Surrogate-model predictions

formula & method & remark & work of separation [J m⁻²] \\
\hline
tin diselenide (0001) (P-3m1) with a calcium (111) (Fm-3m) overlayer & ML-r²SCAN+rVV10 & this method failed a lab check: work of separation & 2.88 \\
copper tantalum sulfide (100) (P-43m) with a strontium orthotitanate (001) (I4/mmm) overlayer & ML-r²SCAN+rVV10 & - & 1.03 \\
bismuth indate (100) (Pna21) with a ScPd3 (100) (Pm-3m) overlayer & ML-r²SCAN+rVV10 & this method failed a lab check: work of separation & 2.4 \\
beryllium (0001) on top of niobium pentoxide (111) (B-type pentoxide structure) & ML-r²SCAN+rVV10 & this method failed a lab check: a work of adhesion's change between two substrates & 1.34 \\
dihafnium silicide (211) (I4/mcm) with a diplatinum silicide (101) (I4/mmm) overlayer & ML-r²SCAN+rVV10 & - & 3.52 \\
indium (101) on top of barium tungstate (101) (scheelite structure) & ML-r²SCAN+rVV10 & this method failed a lab check: a work of adhesion's change between two substrates & 0.39 \\
Pnnm InS(010) on R-3m GaGeTe(0001) & ML-r²SCAN+rVV10 & - & 0.24 \\
Fm-3m NbN(100) on I4/mmm La2BiO2(103) & ML-r²SCAN+rVV10 & - & 1.36 \\
thorium mononitride (100) (Fm-3m) with a Ta4AlC3 (0001) (P63/mmc) overlayer & ML-r²SCAN+rVV10 & - & 2.47 \\
strontium pyrotantalate (010) (Cmcm) with a Si3Ge (110) (P-4m2) [diamond structure (100)] overlayer & ML-r²SCAN+rVV10 & - & 0.65 \\
Fd-3m TiW(111) [bcc (111)] on Im-3m Na(111) & ML-r²SCAN+rVV10 & - & 1.23 \\
yttrium fluoride (010) (Pnma) with a PtIn2 (110) (Fm-3m) overlayer & ML-r²SCAN+rVV10 & this method failed a lab check: work of separation & 0.33 \\
Pm-3m YPd3(100) on P4/nmm PrOI(001) & ML-r²SCAN+rVV10 & this method failed a lab check: work of separation & 0.72 \\
calcium pyrotantalate (100) (Fd-3m) with a scandium monosulfide (100) (Fm-3m) overlayer & ML-r²SCAN+rVV10 & this method failed a lab check: work of separation & 0.68 \\
thallium bismuth sulfide (10-14) (R-3m) with a zinc selenide (110) (F-43m) overlayer & ML-r²SCAN+rVV10 & - & 0.64 \\
terbium oxytelluride (103) (I4/mmm) with a scandium monoselenide (100) (Fm-3m) overlayer & ML-r²SCAN+rVV10 & this method failed a lab check: work of separation & 0.92 \\
praseodymium oxytelluride (101) (I4/mmm) with a lithium antimonide (111) (Fm-3m) overlayer & ML-r²SCAN+rVV10 & - & 0.92 \\
ScAuSn (100) (F-43m) with a beryllium (10-10) (P63/mmc) overlayer & ML-r²SCAN+rVV10 & this method failed a lab check: work of separation & 2.2 \\
strontium tungstate (001) (I41/a) with a manganese arsenide (10-10) (P63/mmc) overlayer & ML-r²SCAN+rVV10 & this method failed a lab check: work of separation & 0.47 \\
P-3m1 TiS2(0001) on Pnma K2SO4(100) & ML-r²SCAN+rVV10 & - & 0.18 \\
yttrium pyrogermanate (001) (P43212) with a molybdenum dioxide (001) (P42/mnm) overlayer & ML-r²SCAN+rVV10 & this method failed a lab check: work of separation & 1.75 \\
zinc selenide (110) (F-43m) with a ZrRu (110) (Pm-3m) overlayer & ML-r²SCAN+rVV10 & this method failed a lab check: work of separation & 2.16 \\
lithium cobalt oxide (10-14) (R-3m) with a copper niobium selenide (100) (P-43m) overlayer & ML-r²SCAN+rVV10 & - & 0.85 \\
P-31c Ti3O(0001) on P3121 GeO2(10-10) & ML-r²SCAN+rVV10 & this method failed a lab check: work of separation & 4.62 \\